Predictions of a model fitted to DFT (not calculations).

1. FeAs2S4 [C2]: ML-DFT-HSE06 predicted least direct gap 2.16 eV
2. cubic Ba1 Se3 Zr1 [Pm-3m, #221]: ML-r2SCAN+rVV10 predicted least direct gap 0.45 eV
3. rhombohedral O6 Sc1 Ta1 V2 [R3, #146]: ML-r2SCAN+U predicted least direct gap 1.88 eV
4. Ca13Cd4O17 [P4/mmm]: ML-DFT-HSE06 predicted least direct gap 3.15 eV
5. monoclinic As1 Ga1 Mg2 N4 [Pc, #7]: ML-vdW-DF-cx predicted least direct gap 2.52 eV
6. orthorhombic Cd2 Mg1 O3 [Cmc21, #36]: ML-HSEsol predicted least direct gap 2.32 eV
7. monoclinic Cd1 La1 Li1 O6 Se1 [Pc, #7]: ML-HSEsol predicted least direct gap 4.16 eV
8. trigonal Al1 Ba1 Cu1 Sn2 Te7 [P31, #144]: ML-DFT-HSE06 predicted least direct gap 1.24 eV
9. CsNa3Cu2P2 [Pm]: ML-r2SCAN+rVV10 predicted least direct gap 0.77 eV
10. monoclinic Cu1 Mo2 O8 Sc1 [C2/m, #12]: ML-DFT-HSE06 predicted least direct gap 1.83 eV
11. triclinic Ge3 Hg1 I11 Pb1 Rb3 [P1, #1]: ML-DFT-HSE06 predicted least direct gap 1.99 eV
12. triclinic C18H13AuFAs [P-1, #2]: ML-r2SCAN+rVV10 predicted least direct gap 3.35 eV